Rough figures, taken from calculations and perturbed at random

approximate HSE06 run on monoclinic hafnia, (Nb_Hf–Al_Hf) defect complex finished: Eb (Al_Hf′ + Nb_Hf^{×} -> (Al_Hf-Nb_Hf)′, energy released on pairing) = 0.05 eV
approximate r2SCAN run on monoclinic gallium(III) oxide (Ga2O3) [C2/m, no. 12], interstitial Na diffusion, β-phase, +1 charge state finished: migration energy along [0 1 0] = 0.06 eV
approximate HSE06 run on zinc blende Si0.5Ge0.5, (V_Si–As_Si) defect complex, chemically ordered alloy (remark: As_Si–v_Si(+1) can rearrange into a lower defect) finished: Eb (EF at the VBM, energy released on pairing) = -0.31 eV
approximate HSE06 run on GaAs [F-43m], S migration by the interstitial mechanism, zinc-blende, charge 0 finished: 3D migration barrier = 1.49 eV